Estimated by a model fitted to DFT

The first-neighbour pair formed by an interstitial Be atom and the N_C substitutional defect in C [Fd-3m] was studied in surrogate HSE06 (remark: shallow levels aren't counted), where its +1/0 ionization level above the VBM equals 3.12 eV.
Within surrogate HSE06, Be on Hf's site next to interstitial K in baddeleyite-type HfO2 is found to have a binding energy in the neutral charge state of 5.63 eV.
The N interstitial next to Mg at a site normally held by Si in diamond cubic Si [Fd-3m] was studied in estimated HSE06 (remark: shallow levels aren't counted), where its 0/-1 transition level relative to the CBM (downward) equals 0.57 eV.
Mo-site I with an adjacent Mo vacancy in Mo [Im-3m] (bcc) was studied in estimated r2SCAN, where its activation energy for migration equals 1.67 eV.